# Neural-network predictions (not simulated directly)

Within ML-r2SCAN+rVV10 with HSE06 band edges, Pd(110) on top of BaSnO₃(110), fit 3 (remark: this method failed a lab check) is found to have an n-SBH of 0.04 eV.
Within ML-r2SCAN+rVV10 with HSE06 band edges, I41/amd YSi2(001) on P21/c SrNb2O6(010) (remark: this method failed a lab check) is found to have an n-SBH of 0.38 eV.
Cr₂AlC(0001) on top of As₂Te₃(100) was studied in ML-r2SCAN+rVV10 with HSE06 band edges (remark: this method failed a lab check), where its n-SBH equals 0.25 eV.
Within ML-r2SCAN+rVV10 with HSE06 band edges, Na(111) on top of MgB₄(100) (remark: this method failed a lab check) is found to have an n-SBH of 1.00 eV.
P63/mmc Er(0001) on I41/a SrMoO4(112) was studied in ML-r2SCAN+rVV10 with HSE06 band edges (remark: this method failed a lab check; 4f levels left out), where its n-SBH equals 0.44 eV.
Within ML-r2SCAN+rVV10 with HSE06 band edges, Pm-3m PrMg(110) on Pm-3m SrTiO3(110) (remark: this method failed a lab check; 4f levels left out) is found to have an n-SBH of 0.06 eV.
Within ML-r2SCAN+rVV10 with HSE06 band edges, TiW(110) [bcc (110)] on top of Y₂Si₂O₇(110) (remark: this method failed a lab check) is found to have an n-SBH of 1.59 eV.
TiW(111) [bcc (111)] on top of Ca₃SiO(100) was studied in ML-r2SCAN+rVV10 with HSE06 band edges (remark: this method failed a lab check), where its n-SBH equals 0.54 eV.
PtSe₂(0001) on top of Na₂S(111) was studied in ML-r2SCAN+rVV10 with HSE06 band edges (remark: this method failed a lab check), where its n-SBH equals 2.83 eV.
P21/m MoTe2(001) on Fm-3m Li2S(111) was studied in ML-r2SCAN+rVV10 with HSE06 band edges (remark: this method failed a lab check), where its n-SBH equals 3.55 eV.
TaNi₃(010) on top of B₆O(01-12) was studied in ML-r2SCAN+rVV10 with HSE06 band edges (remark: this method failed a lab check), where its n-SBH equals 1.18 eV.
Pm-3n Mo3Si(100) on Cc Ga2Se3(010) was studied in ML-r2SCAN+rVV10 with HSE06 band edges (remark: this method failed a lab check), where its n-SBH equals 0.89 eV.
Re(0001) on top of CuInSe₂(101) was studied in ML-r2SCAN+rVV10 with HSE06 band edges (remark: this method failed a lab check), where its n-SBH equals 0.00 eV.
Within ML-r2SCAN+rVV10 with HSE06 band edges, Co₂MnSi(111) on top of SiO₂(001) [I-42d] (remark: this method failed a lab check) is found to have an n-SBH of 3.28 eV.
Pnma Ni3B(010) on P63/mmc BaAgSb(10-10), fit 2 was studied in ML-r2SCAN+rVV10 with HSE06 band edges (remark: this method failed a lab check), where its n-SBH equals 0.56 eV.
I41/amd Mo2N(001) on Cmc21 Y3GaO6(110) was studied in ML-r2SCAN+rVV10 with HSE06 band edges (remark: this method failed a lab check), where its n-SBH equals 1.54 eV.
Within ML-r2SCAN+rVV10 with HSE06 band edges, C2/m CuAl(11-2) on R-3m Bi2Se3(0001) (remark: this method failed a lab check) is found to have an n-SBH of -0.83 eV.
HfRu(111) on top of RuAs₂(010) was studied in ML-r2SCAN+rVV10 with HSE06 band edges (remark: this method failed a lab check), where its n-SBH equals 0.03 eV.
Ag(110) on top of K₂ZnO₂(101) [I4/mmm], fit 3 was studied in ML-r2SCAN+rVV10 with HSE06 band edges (remark: this method failed a lab check), where its n-SBH equals 1.42 eV.
Within ML-r2SCAN+rVV10 with HSE06 band edges, P63/mmc Tl(0001) on Ia-3 Dy2O3(110) (remark: this method failed a lab check; 4f levels left out) is found to have an n-SBH of 2.11 eV.
Im-3m Na(110) on R-3c Ga2O3(0001) was studied in ML-r2SCAN+rVV10 with HSE06 band edges (remark: this method failed a lab check), where its n-SBH equals 0.49 eV.
Within ML-r2SCAN+rVV10 with HSE06 band edges, NbRu(111) on top of InGaN₂(010) [wurtzite (10-10)] (remark: this method failed a lab check) is found to have an n-SBH of -0.16 eV.
NbB₂(10-11) on top of La₂SiO₅(010) was studied in ML-r2SCAN+rVV10 with HSE06 band edges (remark: this method failed a lab check), where its n-SBH equals 2.50 eV.
Au(100) on top of AgCd₂GaS₄(100) was studied in ML-r2SCAN+rVV10 with HSE06 band edges (remark: this method failed a lab check), where its n-SBH equals 0.86 eV.